Estimates, from a fitted model

For each compound: ML-estimated band gap [eV]; ML-estimated formation energy [eV/atom]
Ni0.2Ca0.8O = 3.7 -2.8
RbInSe0.75S1.25 = 2.8 -1.1
CuAl0.52In0.48Te2 = 1.5 -0.40
Cu1.001In0.2Ga4.186Se8.613 = 1.7 -0.67
Cd2Ga10As8S5 = 1.7 -0.58
Pr2Ti2O7 (praseodymium titanate) = 3.4 -3.6
CuH8Cl2O4 = 3.4 -1.0
cubic ZnSe0.65O0.35 [F-43m, No. 216] = 2.2 -1.1